A fitted model's guesses for known or invented materials (not first-principles results).

With ML-r2SCAN+rVV10 with HSE06 band edges, we obtain for monolayer ZrS2 on HfTe2 (remark: this method failed a lab check) an n-type Schottky barrier of 0.26 eV. Calculations on monolayer WS2 on ZrN(100) with ML-r2SCAN+rVV10 with HSE06 band edges (remark: this method failed a lab check) yield an n-type Schottky barrier of 0.20 eV. Calculations on a VSe2 contact to single-layer MoTe2 with ML-r2SCAN+rVV10 with HSE06 band edges (remark: this method failed a lab check) yield an n-type Schottky barrier of 1.18 eV. Calculations on a VTe2 contact to single-layer HfSe2 with ML-r2SCAN+rVV10 with HSE06 band edges (remark: this method failed a lab check) yield an n-type Schottky barrier of 0.27 eV. Calculations on an Ir(100) contact to single-layer GaS with ML-r2SCAN+rVV10 with HSE06 band edges (remark: this method failed a lab check) yield an n-type Schottky barrier of 1.04 eV. Calculations on a CuZn(110) contact to single-layer ZrSe2 with ML-r2SCAN+rVV10 with HSE06 band edges (remark: this method failed a lab check) yield an n-type Schottky barrier of 0.24 eV. Calculations on a Td-WTe2 contact to single-layer antimonene with ML-r2SCAN+rVV10 with HSE06 band edges (remark: this method failed a lab check) yield an n-type Schottky barrier of 1.32 eV. With ML-r2SCAN+rVV10 with HSE06 band edges, we obtain for a RuAl(110) contact to single-layer MoSe2 (remark: this method failed a lab check) an n-type Schottky barrier of 0.82 eV.